Surrogate-model predictions

| Formula | Functional | Remark | Work of separation [J/m²] |
|---|---|---|---|
| F-43m ScPtSb(110) on Fd-3m Si(110) | ML-predicted r2SCAN+rVV10 | - | 2.1 |
| film of tetragonal K2PdCl4(001) on tetragonal BaS3(001) | ML-predicted r2SCAN+rVV10 | - | 0.2 |
| film of cubic Laves phase MgCu2(100) on zircon-type YVO4(110) | ML-predicted r2SCAN+rVV10 | this method failed a lab check: work of separation | 1.1 |
| film of full-Heusler Co2FeAl(111) on monoclinic Nb6C5(110) | ML-predicted r2SCAN+rVV10 | - | 4.4 |
| film of cubic V3Ge(110) on cubic OsSi(110) | ML-predicted r2SCAN+rVV10 | this method failed a lab check: work of separation | 5.9 |
| film of tetragonal Co2B(110) on CsCl-type YAg(110) | ML-predicted r2SCAN+rVV10 | - | 3.9 |
| film of hexagonal Re(10-11) on cubic CuCl(110) | ML-predicted r2SCAN+rVV10 | this method failed a lab check: work of separation | 1.9 |
| film of full-Heusler Co2FeAl(100) on orthorhombic BiInO3(100) | ML-predicted r2SCAN+rVV10 | this method failed a lab check: work of separation | 2.3 |
| film of orthorhombic Sc2Se3(001) on tetragonal AlGaAs2(100) [zincblende (110)] | ML-predicted r2SCAN+rVV10 | - | 1.2 |
| film of body-centered cubic Na(110) on cubic LaPd3(110) | ML-predicted r2SCAN+rVV10 | - | 1.7 |
| film of orthorhombic Mo2C(101) on trigonal Sm2O2S(0001) | ML-predicted r2SCAN+rVV10 | this method failed a lab check: work of separation | 2.1 |
| Na(110) deposited on rock salt-type KBr(110) | ML-predicted r2SCAN+rVV10 | this method failed a lab check: a work of adhesion's change between two substrates | 0.2 |